Values estimated by a neural network for known or invented materials (not first-principles results)

Within ML-r²SCAN, Hf2ZrZn6 (space group P6/mmm) is found to have a ħω_p of 4.35 eV.
Mn4Al7Co9Ni6 (space group P4/mmm) was studied in ML-r²SCAN, where its ħω_p equals 4.08 eV.
Within ML-r2SCAN+rVV10, SnRhSr2N (space group #123) is found to have a ħω_p of 4.72 eV.
V2Cr6Ga4Ge2Mo7 (space group #119) was studied in ML-r²SCAN, where its ħω_p equals 2.55 eV.
Within ML-r²SCAN, Ag5Au2In (space group Pbam) is found to have a ħω_p of 7.19 eV.
Within ML-r²SCAN, InCu3Ir2 (space group #69) is found to have a ħω_p of 4.37 eV.
Within ML-r²SCAN, Cd2RhPr (space group #63) is found to have a ħω_p of 3.79 eV.
Ta4Nb6Zn3As15Au2 (space group P63/mmc) was studied in ML-r²SCAN, where its ħω_p equals 2.22 eV.
Within ML-r²SCAN, Ti5MnIr6 (space group P2/m) is found to have a ħω_p of 3.16 eV.
Within ML-r²SCAN, ZnCo2Pr (space group #51) is found to have a ħω_p of 3.21 eV.
Within ML-r2SCAN+rVV10, Au3W2P5 (space group #166) is found to have a ħω_p of 2.82 eV.
Within ML-r²SCAN, Ga4Ni2W3 (space group #12) is found to have a ħω_p of 3.01 eV.
Within ML-r²SCAN, Au3MoV12 (space group #47) is found to have a ħω_p of 1.89 eV.
Within ML-r2SCAN+rVV10, from the Fermi surface, Ni4Sn2Ir2Rh (space group I41/acd) is found to have an average plasma frequency ωp of 3.16 eV.
Within ML-r2SCAN+rVV10, PtBTe4 (space group #10) is found to have a ħω_p of 3.70 eV.
RuAl3 (space group Pm-3m) was studied in ML-r²SCAN, where its ħω_p equals 6.21 eV.
Within ML-r²SCAN, Pt2NbTi (space group #65) is found to have a ħω_p of 5.73 eV.
Cu21Zn16Mn2Ca9 (space group #47) was studied in ML-r²SCAN, where its ħω_p equals 4.08 eV.
Within ML-r²SCAN, Y5Rh6Ti3 (space group #59) is found to have a ħω_p of 2.41 eV.
Within ML-r²SCAN, YPtSi2 (space group Cmcm) is found to have a ħω_p (r²SCAN) of 4.72 eV.
OsWNb3 (space group #87) was studied in ML-r²SCAN, where its ħω_p equals 5.26 eV.
Within ML-r²SCAN, Ti3V3B4 (space group #38) is found to have a ħω_p of 3.67 eV.
Within ML-r²SCAN, Ac2Ge2Te (space group #166) is found to have a ħω_p of 2.96 eV.
Within ML-r²SCAN, Ir6HoGe4 (space group #187) is found to have a ħω_p of 2.84 eV.